These calculated values have been blurred a little, so none is exact

Within approximate DFT (r2SCAN), diffusion of the Be_Cd-V_Cd complex in cadmium telluride (CdTe) in F-43m, cubic (zinc-blende, -2 charge state) (remark: The lowest form's or the saddle's largest moves, in the smaller cell and then in HSE06, add up to over 0.8 Å, so HSE06's value is less sure) is found to have a ΔEm for 3D migration of 1.83 eV. Within approximate DFT (r2SCAN), Co_i migration in yttrium fluoride (YF3) in Pnma, orthorhombic (orthorhombic, neutral, unpaired electrons: 1) is found to have a ΔEm ([0 1 0] direction) of 0.25 eV.